Estimated by a model fitted to DFT

formula & method & remark & work of separation [J/m²] \\
\hline
L12 HfIr$_{3}$(110) deposited on tetragonal AlGaAs$_{2}$(112) [zincblende (110)] & ML-estimated r2SCAN+rVV10 & this method failed a lab check: work of separation & 3.74 \\
rhombohedral ZnPdF$_{6}$(01-12) deposited on rhombohedral LaAlO$_{3}$(0001) & ML-estimated r2SCAN+rVV10 & - & 1.39 \\
Ibam Ba2ZnAs2(010) on P4/nmm BaHI(001) & ML-estimated r2SCAN+rVV10 & - & 0.32 \\
P-4m2 HgCdTe2(100) [zincblende (110)] on P3121 BeF2(10-10) & ML-estimated r2SCAN+rVV10 & - & 0.43 \\
bcc Cr(100) deposited on α-GaGeTe(0001) & ML-estimated r2SCAN+rVV10 & this method failed a lab check: work of separation & 0.78 \\
Os(0001)/MgF$_{2}$(101) & ML-estimated r2SCAN+rVV10 & this method failed a lab check: a work of adhesion's change between two substrates & 0.71 \\
F-43m BAs(111)B on P-3m1 TiS2(0001) & ML-estimated r2SCAN+rVV10 & - & 0.86 \\
orthorhombic NbB(010) deposited on hexagonal Mg(0001) & ML-estimated r2SCAN+rVV10 & - & 2.78 \\
Fm-3m TaN(100) on I4/mcm W2B(001) & ML-estimated r2SCAN+rVV10 & - & 4.17 \\
perovskite LaLuO$_{3}$(100) deposited on orthorhombic SrZrO$_{3}$(001) & ML-estimated r2SCAN+rVV10 & - & 2.81 \\
cubic LuPd(100) deposited on rhombohedral NaHoS$_{2}$(10-14) & ML-estimated r2SCAN+rVV10 & this method failed a lab check: work of separation & 1.49 \\
Cmcm TaB(001) on I4/mcm TiSb2(101) & ML-estimated r2SCAN+rVV10 & - & 2.95 \\
P63/mmc Ti2AlN(0001) on F-43m ZnTe(111)A & ML-estimated r2SCAN+rVV10 & this method failed a lab check: work of separation & 2.32 \\
fcc Ni(100) deposited on C-type Pr$_{2}$O$_{3}$(100) & ML-estimated r2SCAN+rVV10 & this method failed a lab check: work of separation & 1.74 \\
cubic Sc$_{4}$C$_{3}$(110) deposited on cubic K$_{2}$SnCl$_{6}$(110) & ML-estimated r2SCAN+rVV10 & - & 1.92 \\
P4/mmm PdHg(110) on P-6m2 GaSe(0001) & ML-estimated r2SCAN+rVV10 & this method failed a lab check: work of separation & 0.45 \\
orthorhombic PtSi(011) deposited on trigonal Ta$_{2}$C(0001) & ML-estimated r2SCAN+rVV10 & - & 3.94 \\
hexagonal LaSeF(0001) deposited on tetragonal Sr$_{4}$As$_{2}$O(101) & ML-estimated r2SCAN+rVV10 & - & 1.18 \\
tetragonal CoPt(100) deposited on trigonal MgBr$_{2}$(0001) & ML-estimated r2SCAN+rVV10 & this method failed a lab check: work of separation & 0.4 \\
trigonal Ni$_{2}$In$_{3}$(10-10) deposited on tetragonal TiAl$_{3}$(001) & ML-estimated r2SCAN+rVV10 & - & 3.1 \\
hexagonal Tm(10-10) deposited on hexagonal BaAg$_{5}$(10-10) & ML-estimated r2SCAN+rVV10 & - & 2.28 \\
Pm-3n V3Sb(100) on Pm-3n V3Ge(111) & ML-estimated r2SCAN+rVV10 & - & 4.55 \\
cubic Mo$_{3}$Si(111) deposited on tetragonal Sr$_{4}$As$_{2}$O(001) & ML-estimated r2SCAN+rVV10 & this method failed a lab check: work of separation & 1.6 \\
perovskite Ti$_{3}$AlC(100) deposited on rhombohedral Ni$_{3}$S$_{2}$(10-11) & ML-estimated r2SCAN+rVV10 & - & 3.35 \\
tetragonal ZrH$_{2}$(101) deposited on rock-salt InTe(100) & ML-estimated r2SCAN+rVV10 & - & 1.03 \\
Pnma PtGe(101) on Fm-3m PbF2(111) & ML-estimated r2SCAN+rVV10 & this method failed a lab check: work of separation & 0.57 \\
Fm-3m Al(100) on P2/c GdTaO4(010) & ML-estimated r2SCAN+rVV10 & this method failed a lab check: work of separation & 0.83 \\
P213 PtAl(100) on Fddd RuAl2(111) & ML-estimated r2SCAN+rVV10 & this method failed a lab check: work of separation & 2.81 \\
Fm-3m ZrO2(111) on Fm-3m ThO2(111) & ML-estimated r2SCAN+rVV10 & - & 1.06 \\
columbite MgNb$_{2}$O$_{6}$(100) deposited on α-CdP$_{2}$(110) & ML-estimated r2SCAN+rVV10 & - & 1.19 \\
F-43m TbNiSb(110) on F-43m SiC(100) & ML-estimated r2SCAN+rVV10 & - & 3.47 \\
fcc Au(100) deposited on tetragonal Hf$_{3}$Ge(100) & ML-estimated r2SCAN+rVV10 & - & 4.08 \\